Machine-learning estimates, not calculations

## α-quartz SiO2, Se on interstitial sites in the +2 charge state
ML-estimated r2SCAN results
diffusion barrier: 0.65 eV

## wurtzite AlN in P63mc, substitutional Nb on the Al site and substitutional Ag on the Al site side by side
surrogate HSE06 results
binding energy of the neutral pair: 5.71 eV

## Al2O3, As interstitial in charge state +1, θ-phase
ML-predicted HSE06 results
long-range migration barrier: 0.42 eV

## wurtzite GaN, C on N's site next to F on N's site
estimated HSE06 results
charge-conserving binding energy for C_N(-1) + F_N(0) → C_N–F_N(-1): 0.42 eV

## HfSiO4 in I41/amd, F_O substitution beside copper at a hafnium site
surrogate HSE06 results
remark: shallow levels aren't counted
location of ε(-1/-2) above the valence band edge: 2.98 eV

## HfZrO4 in Pc, nearest-neighbor pair of P in place of one Hf atom and Hf at an O site, an ordered alloy
ML-HSE06 results
remark: shallow levels aren't counted
transition level above valence band (-2/-3): 4.98 eV

## ferroelectric orthorhombic HfO2, C_Hf-W_Hf pair
ML-predicted HSE06 results
remark: shallow levels aren't counted
-1/-2 level below the conduction band minimum: 1.81 eV

## 4H-SiC, 1NN complex of Sc at a site normally held by C with Sc occupying one C site
ML-estimated HSE06 results
stabilization energy of the pair in Sc_C(+1) + Sc_C(+1) → Sc_C–Sc_C(+2): 1.46 eV